Values estimated by a neural network for known or invented materials:

Compound & Symmetry & System & Functional & Remark & Result \\
\hline
Y$_7$Al$_2$Se$_2$ & No. 44 & - & ML-r²SCAN & - & estimated VBM–CBM gap 0.0 eV \\
elemental boron & No. 166 & Be substitutional & ML-r²SCAN with HSE06 band edges & further charges may be stable & E(0/−) - E$_{VBM}$ 0.4 eV \\
monolayer WSi2N4 on Ag(111) & - & - & ML-r²SCAN+rVV10 with HSE06 band edges & this method failed a lab check & Φ$_{Bn}$ 0.7 eV \\
amorphous SiO2/HfO2 with an oxide layer of 50% V and 50% Ge & - & - & ML-r²SCAN & a learned potential made the glass; this method failed a lab check; the HfO2 is largely crystalline & threshold-voltage change (ΔV$_{TH}$) -0.17 V \\
R-3m CsICl2(12-32) on Ia-3d Y3Al5O12(110) & - & - & ML-r²SCAN+rVV10 & this method failed a lab check & separation work 0.9 J/m² \\
Sr2AgZn4Ga3 & P-4m2 & (110) surface & ML-r²SCAN & - & E$_{vac}$ − E$_F$ 3.5 eV \\
amorphous SiO2/HfO2 with an oxide layer of 50% Ag and 50% Ge & - & - & ML-r²SCAN & a learned potential made the glass; this method failed a lab check; the HfO2 is largely crystalline & threshold-voltage change (ΔV$_{TH}$) -0.71 V \\
LaMgBi$_2$ & No. 129 & - & ML-r²SCAN & - & ρ(300 K) 42 μΩ·cm \\